Estimated by a model fitted to DFT

With ML-estimated HSE06, we obtain for the first-neighbour pair formed by an extra C atom between lattice sites and substitutional Ca on the Ga site in β-Ga2O3 a defect-pair binding energy for Ca_Ga(0) + C_i(+2) → Ca_Ga–C_i(+2) of 0.65 eV. Calculations on K occupying one Si site as a nearest neighbour of Ti substituting for Si in 4H-SiC with ML-HSE06 yield a charge-neutral pair binding energy of 0.39 eV. Calculations on a complex of Be on the Si site and a N atom occupying an O site in ZrSiO4 (I41/amd) with estimated HSE06 yield a binding energy, neutral complex from neutral partners of 2.61 eV. With surrogate HSE06, we obtain for the nearest-neighbour pair of the Se_O substitutional defect and a vacancy left by a missing O atom in monoclinic HfO2 a binding energy of the +6 complex of -0.87 eV. With ML-predicted HSE06, we obtain for Ga on O's site next to interstitial Cl in monoclinic ZrO2 (P21/c) a binding energy (positive if they attract) (Ga_O(0) + Cl_i(0) → Ga_O–Cl_i(0)) of 1.19 eV. Calculations on the F_O substitutional defect with Ge at a site normally held by Zn as its nearest neighbour in zincite (ZnO) with ML-predicted HSE06 yield a fixed-charge binding energy for F_O(+1) + Ge_Zn(+2) → F_O–Ge_Zn(+3) of -1.32 eV. With ML-estimated HSE06, we obtain for a P_O substitution paired with an extra, interstitial H atom in rock-salt MgO a binding energy (positive if they attract) (P_O(0) + H_i(+1) → P_O–H_i(+1)) of 1.03 eV. Calculations on the nearest-neighbour configuration of an interstitial Li atom and one Fe atom in place of a host Al atom in α-Al2O3 (R-3c) with ML-predicted HSE06 yield an energy gain upon Fe_Al(0) + Li_i(+1) → Fe_Al–Li_i(+1) of 0.12 eV. With ML-HSE06, we obtain for a nearest-neighbor pair of interstitial N and a C atom occupying an As site in zinc-blende AlAs (F-43m) a neutral-state association energy of 1.69 eV. Calculations on molybdenum substituting for tungsten next to a titanium atom occupying a tungsten site in bulk 2H-WS2 with ML-HSE06 yield a pair binding energy (Mo_W(0) + Ti_W(-2) → Mo_W–Ti_W(-2)) of -0.19 eV. With ML-HSE06, we obtain for an extra Cr atom between lattice sites as a nearest neighbour of the K_Ga substitutional defect in CuAu-I ordered InGaAs2 (P-4m2) (an ordered alloy) a binding energy (attraction positive) for K_Ga(-1) + Cr_i(+1) → K_Ga–Cr_i(0) of 1.22 eV. Calculations on Y on Al's site next to interstitial Li in wurtzite AlN (P63mc) with ML-estimated HSE06 yield a binding energy of the +1 complex of 0.22 eV. With ML-estimated HSE06, we obtain for interstitial H and a single N interstitial side by side in zinc-blende GaAs (F-43m) a binding energy (positive if they attract) (between neutral defects) of 2.58 eV. With ML-predicted HSE06, we obtain for O at an interstitial site as a nearest neighbour of O on the Ge sublattice in SiGe, ordered as zinc blende (the real alloy is random) a binding energy (positive if they attract) (O_Ge(+2) + O_i(0) → O_Ge–O_i(+2)) of 1.01 eV. With surrogate HSE06, we obtain for the Fe_i defect adjacent to Cr at an interstitial site in HfZrO4 (Pc) (an ordered alloy) a binding energy of the complex formed via Cr_i(+3) + Fe_i(+3) → Cr_i–Fe_i(+6) of -1.11 eV. With ML-predicted HSE06, we obtain for a complex of Ta on the Ga site and interstitial Ga in wurtzite GaN a binding energy for E_F pinned at mid-gap of -0.8 eV. Calculations on the P_O substitutional defect in the first coordination shell of an extra H atom between lattice sites in α-quartz SiO2 with estimated HSE06 yield an energy lowering upon pairing, P_O(-1) + H_i(+1) → P_O–H_i(0) of 3.31 eV. Calculations on Ga on Zn's site next to interstitial F in zinc-blende ZnSe (F-43m) with ML-predicted HSE06 yield a binding energy for Ga_Zn(+1) + F_i(-1) → Ga_Zn–F_i(0) of 0.58 eV. With surrogate HSE06, we obtain for Fe on Ge's site next to Na on Ge's site in rutile GeO2 (P42/mnm) a binding energy of the -2 complex of 0.86 eV. Calculations on a V_Si vacancy beside an Al_Si substitution in Si-I with ML-predicted HSE06 yield a binding energy for all-neutral constituents of 1.76 eV. Calculations on the first-neighbour pair formed by Ga on the Ge sublattice and one O atom in an interstitial position in diamond-cubic Ge (Fd-3m) with surrogate HSE06 yield a binding energy in the neutral charge state of 0.12 eV. Calculations on the nearest-neighbour pair of substitutional Ca on the In site and one Zr atom in place of a host In atom in bixbyite In2O3 with estimated HSE06 yield a binding energy (positive if they attract) (Ca_In(-1) + Zr_In(+1) → Ca_In–Zr_In(0)) of 0.54 eV. With ML-HSE06, we obtain for a nearest-neighbor pair of indium replacing a silicon atom and an aluminum atom occupying a silicon site in β-Si3N4 (P63/m) a defect-pair binding energy for Al_Si(0) + In_Si(-1) → Al_Si–In_Si(-1) of 0.2 eV. With surrogate HSE06, we obtain for a nearest-neighbor pair of substitutional Re on the Si sublattice and Al substituting for Si in Si2N2O (Cmc21) a binding energy of the complex formed via Al_Si(-1) + Re_Si(-1) → Al_Si–Re_Si(-2) of -0.49 eV. Calculations on an interstitial Cu atom directly beside Be on the In sublattice in zinc-blende InP (F-43m) with ML-HSE06 yield a binding energy for Be_In(-1) + Cu_i(+1) → Be_In–Cu_i(0) of 0.55 eV. Calculations on S on the As sublattice and substitutional Be on the B site on neighbouring sites in cubic BAs (F-43m) with ML-estimated HSE06 yield a complex binding energy with E_F at mid-gap of 1.16 eV. Calculations on the nearest-neighbour configuration of C on the O sublattice and the O vacancy in rutile TiO2 with estimated HSE06 yield an energy lowering upon pairing, C_O(0) + v_O(+2) → C_O–v_O(+2) of 0.58 eV. With ML-estimated HSE06, we obtain for Re replacing a Hf atom beside substitutional Cu on the Hf sublattice in HfSiO4 (I41/amd) a binding energy (positive if they attract) (between neutral defects) of 5.24 eV. Calculations on the Cl_S substitutional defect and C occupying one S site side by side in zinc-blende ZnS with ML-predicted HSE06 yield a pair binding energy (C_S(-1) + Cl_S(+1) → C_S–Cl_S(0)) of 0.58 eV. Calculations on the Mo_Sc-Zr_Sc complex in bixbyite Sc2O3 with estimated HSE06 yield a binding energy for Mo_Sc(0) + Zr_Sc(+1) → Mo_Sc–Zr_Sc(+1) of 0.14 eV. With ML-predicted HSE06, we obtain for the O_F-W_Ca pair in fluorite CaF2 a binding energy (positive if they attract) (O_F(0) + W_Ca(+2) → O_F–W_Ca(+2)) of 0.42 eV. Calculations on the Fe_Al-Hf_Al pair in rhombohedral LaAlO3 (R-3c) with surrogate HSE06 yield a complex binding energy for total charge 0 of 0.34 eV.